Wherever a method is named below, the value is a machine-learned estimate of what it would give, not a calculation or measurement. Some random noise has been added.

For Ge occupying one Si site in the interfacial region of La2Ni3/Si(110) (remark: an idealized interface), the ML-r2SCAN segregation energy per dopant atom is about -0.1 eV.
For substitutional Se at the CaBi2/SiGe(001) interface (remark: an idealized interface), the ML-r2SCAN segregation energy (final minus initial energy as the dopant leaves the semiconductor interior for the best interface site) is -2.0 eV.
Within ML-r2SCAN, the interface segregation energy for a single C atom replacing Si at the buried interface of ZrNi2Si2-covered Si(001) (remark: an idealized interface) comes to about -0.38 eV.
The value we adopt for the ML-r2SCAN solute segregation energy (energy with the dopant at its preferred interface site less that with it in the semiconductor) of an interstitial Cr atom at an interface site in the TaB2/Si(111) stack (remark: an idealized interface) is about -1.9 eV.
For reference, the ML-r2SCAN interface segregation energy (referenced to the dopant inside the semiconductor, negative if the best interface site attracts it) for Sn occupying one Si site at the Si(110) face beneath a layer of PtSn4 (relaxed from COD 1522862) (remark: an idealized interface) is -0.54 eV.
What does ML-r2SCAN give for the segregation energy (final minus initial energy as the dopant leaves the semiconductor interior for the best interface site) of an interface between Ni3Sb (relaxed from COD 1537947) and Si(001) containing one Pd atom in an interstitial position (remark: an idealized interface)? -1.9 eV.
Based on ML-r2SCAN, the interfacial dopant segregation energy for interstitial vanadium at the Re2P/Si(001) interface (remark: an idealized interface) is estimated at -1.9 eV.
For the O interstitial where Bi meets Si(111) (remark: an idealized interface), we find the ML-r2SCAN segregation energy per dopant atom to be -0.4 eV.
The interface segregation energy that ML-r2SCAN assigns to interstitial Al at the SiGe(001) face beneath a layer of RuO2 (remark: an idealized interface) is about -4.6 eV.
With the ML-r2SCAN functional, the segregation energy (minimum dopant energy over interface sites minus its energy within the semiconductor) for an interstitial B atom at the interface between TiPt3 (relaxed from COD 1539263) and Si(001) (remark: an idealized interface) works out to -2.16 eV.
